Estimates only: a machine-learned model predicted what each named method would give, and no value below is a calculation or measurement. Some random noise has been added.

Surrogate HSE06 puts the defect binding energy (pair and separate parts all uncharged, positive means bound) for a complex of Sr at a site normally held by Si and Sb substituting for Ge at nearest-neighbour separation in SiGe (F-43m) at 1.64 eV.
The association energy (energy released on pairing, with all species neutral) that surrogate HSE06 assigns to Cd on the Ge sublattice next to substitutional Sn on the Si site in SiGe, ordered as zinc blende (the real alloy is random) is about 0.34 eV.
Density functional theory with surrogate HSE06 puts the trapping energy (energy released when the neutral cluster binds one more neutral interstitial) for germanium containing a single Cr interstitial attached to a vacancy with four Bi on neighbouring lattice sites at 0.31 eV.
The surrogate HSE06 number for the neutral complex binding energy of an interstitial Zr atom and Pd at a site normally held by Ge side by side in germanium is 2.12 eV.
Applied to S at a site normally held by Ge directly beside one Cu atom in an interstitial position in SiGe (F-43m), surrogate HSE06 gives the pair stabilization energy (energy saved by combining two neutral defects into a neutral complex) as about 1.0 eV.
When F substituting for Si paired with the Ni interstitial at nearest-neighbour distance in SiGe (F-43m) is treated with surrogate HSE06, the neutral-pair binding energy is about 2.1 eV.
Note that the surrogate HSE06 cumulative binding energy for a vacancy whose nearest neighbours include three Ge and one C in Si (remark: all defects neutral) is 1.7 eV.
